Estimates from a network trained on simulations for real and hypothetical materials

formula & symmetry & method & E$_{f}$ [eV/atom] \\
\hline
TcTi$_{2}$O$_{6}$ & P2/m & ML-r²SCAN & -2.75 \\